# Learned estimates of DFT results for real and hypothetical materials (not first-principles results)

Calculations on amorphous Al68Zr22Y10 oxynitride with 58% N with ML-r2SCAN+rVV10 (remark: a learned potential made the glass) yield a formation energy of -2.22 eV/atom.
With ML-r2SCAN, we obtain for non-crystalline Si$_{0.58}$Se$_{0.42}$ (remark: a learned potential made the glass) a DC dielectric constant of 8.9.